Please note that all values here are machine-learned estimates of the indicated method's results, not actual calculations or measurements. Some random noise has been added.

Within surrogate HSE06, the stepwise interstitial binding energy for the Ag_i defect attached to a monovacancy with four Sn substituted in its first shell in Ge (Fd-3m) (remark: all defects neutral) comes to 1.82 eV.
Property: complex binding energy (sum of the two neutral formation energies minus that of the neutral pair); system: the nearest-neighbour pair of a single Cl interstitial and an extra Zn atom between lattice sites in germanium; surrogate HSE06 value: about 0.96 eV.
In this work, the binding energy (neutral pair relative to its separate neutral parts, positive if bound) for a substitutional Cr atom next to the Sr-on-Ge substitution in germanium at the surrogate HSE06 level is about 1.87 eV.
For a vacancy whose nearest neighbours include two P and two As in Si, the surrogate HSE06 total neutral-cluster binding energy is about 7.04 eV.
The value we adopt for the surrogate HSE06 pair binding energy (energy of the isolated neutral defects minus that of the neutral pair) of the nearest-neighbour configuration of La on the Si sublattice and one Cr atom in an interstitial position in SiGe, ordered as zinc blende (the real alloy is random) is 1.81 eV.
Surrogate HSE06 predicts the pair binding energy (energy of the isolated neutral defects minus that of the neutral pair) for the 1NN complex of a single Zn atom replacing Ge with an extra H atom between lattice sites in SiGe (F-43m) to be about 1.78 eV.
Going by surrogate HSE06, the neutral complex binding energy for substitutional Zn next to one N atom in place of a host Si atom in Si (Fd-3m) should be about 2.4 eV.
The table lists the surrogate HSE06 neutral binding energy (referenced to the two isolated neutral defects, positive if pairing is favoured) for a substitutional Re atom immediately neighbouring In substituting for Si in Si as 0.16 eV.
